* B4Ru9Rh3W6 [P-3m1]: ML-r2SCAN ΔHf -0.21 eV/atom
* ScTiAsZn [Pma2, no. 28]: ML-r2SCAN ΔHf -0.80 eV/atom
* Co3Cr3B8 [Pmm2, no. 25]: ML-PBEsol ΔHf -0.45 eV/atom
* AgLaTe2O8 [Imm2, no. 44]: ML-r2SCAN ΔHf -1.49 eV/atom
* PuSnO3 [R-3, no. 148]: ML-r2SCAN+rVV10 ΔHf -2.53 eV/atom
* GaSiP3 [Pnma, no. 62]: ML-r2SCAN ΔHf -0.21 eV/atom
* AlGaBaS4 [P4/nbm, no. 125]: ML-r2SCAN ΔHf -1.55 eV/atom
* CaMgPtP [Cmc21]: ML-r2SCAN ΔHf -1.01 eV/atom
* Al4Cu3Co [P-6m2, no. 187]: ML-r2SCAN ΔHf -0.26 eV/atom
* Cu2Ce3Rb4I3Cl15 [P21, no. 4]: ML-r2SCAN+rVV10 ΔHf -1.97 eV/atom
* La2ScAu3 [P4/mmm]: ML-r2SCAN ΔHf -0.82 eV/atom
* C14H16N2O2 [P21, no. 4]: ML-r2SCAN+rVV10 ΔHf -0.15 eV/atom